## junction between PbZrO3 and YGa0.5Al0.5O3 grown on LaScO3(001)
an ML model of a dielectric-dependent hybrid with spin–orbit coupling results
remark: this method failed a lab check
conduction band offset Ec(second layer) − Ec(first layer): 1.82 eV

## junction between CaHfO3 and LaGaO3 grown on SrTiO3(001)
an ML model of a dielectric-dependent hybrid with spin–orbit coupling results
remark: this method failed a lab check
conduction band offset Ec(second layer) − Ec(first layer): -0.72 eV

## junction between KTaO3 and LaScO3 grown on GdScO3(001)
an ML model of a dielectric-dependent hybrid with spin–orbit coupling results
remark: this method failed a lab check
conduction band offset Ec(second layer) − Ec(first layer): 2.60 eV

## junction between K0.5Na0.5TaO3 and BiInO3 grown on BiScO3(001)
an ML model of a dielectric-dependent hybrid with spin–orbit coupling results
remark: this method failed a lab check
conduction band offset Ec(second layer) − Ec(first layer): 0.49 eV

## β-Al1.25In0.25Ga0.5O3/β-Al1.5In0.5O3 on β-Al1.25In0.25Ga0.5O3(001)
an ML model of a dielectric-dependent hybrid with spin–orbit coupling results
remark: this method failed a lab check
conduction band offset Ec(second layer) − Ec(first layer): 0.13 eV

## junction between PbSnO3 and PbTiO3 grown on K0.5Ag0.5NbO3(001)
an ML model of a dielectric-dependent hybrid with spin–orbit coupling results
remark: this method failed a lab check
conduction band offset Ec(second layer) − Ec(first layer): -0.17 eV

## junction between SrSn0.25Ti0.75O3 and KTaO3 grown on K0.5Ag0.5Ta0.75Sb0.25O3(001)
an ML model of a dielectric-dependent hybrid with spin–orbit coupling results
remark: this method failed a lab check
conduction band offset Ec(second layer) − Ec(first layer): -0.12 eV

## junction between β-Al1.25In0.5Ga0.25O3 and β-AlIn0.5Ga0.5O3 grown on β-Ga2O3(001)
an ML model of a dielectric-dependent hybrid with spin–orbit coupling results
remark: this method failed a lab check
conduction band offset Ec(second layer) − Ec(first layer): -0.31 eV

## junction between Ba0.5Pb0.5SnO3 and PbSnO3 grown on KTaO3(001)
an ML model of a dielectric-dependent hybrid with spin–orbit coupling results
remark: this method failed a lab check
conduction band offset Ec(second layer) − Ec(first layer): 0.29 eV

## junction between Ba0.5Sr0.5HfO3 and LaScO3 grown on NaTaO3(001)
an ML model of a dielectric-dependent hybrid with spin–orbit coupling results
remark: this method failed a lab check
conduction band offset Ec(second layer) − Ec(first layer): 0.79 eV

## Sr0.5Pb0.5ZrO3/BiInO3 on NdScO3(001)
an ML model of a dielectric-dependent hybrid with spin–orbit coupling results
remark: this method failed a lab check
conduction band offset Ec(second layer) − Ec(first layer): -0.76 eV

## junction between KNbO3 and Ba0.5Pb0.5Hf0.75Sn0.25O3 grown on SrSnO3(001)
an ML model of a dielectric-dependent hybrid with spin–orbit coupling results
remark: this method failed a lab check
conduction band offset Ec(second layer) − Ec(first layer): 1.79 eV

## SrSnO3/K0.5Ag0.5TaO3 on LSAT(001)
an ML model of a dielectric-dependent hybrid with spin–orbit coupling results
remark: this method failed a lab check
conduction band offset Ec(second layer) − Ec(first layer): -0.47 eV

## junction between SrHfO3 and LaAl0.5In0.5O3 grown on SrTiO3(001)
an ML model of a dielectric-dependent hybrid with spin–orbit coupling results
remark: this method failed a lab check
conduction band offset Ec(second layer) − Ec(first layer): 0.38 eV

## junction between β-AlIn0.5Ga0.5O3 and β-AlGaO3 grown on β-AlGaO3(010)
an ML model of a dielectric-dependent hybrid with spin–orbit coupling results
remark: this method failed a lab check
conduction band offset Ec(second layer) − Ec(first layer): 1.24 eV

## β-Al0.75Ga1.25O3/β-Al1.5In0.5O3 on β-Al1.5In0.5O3(001)
an ML model of a dielectric-dependent hybrid with spin–orbit coupling results
remark: this method failed a lab check
conduction band offset Ec(second layer) − Ec(first layer): 0.18 eV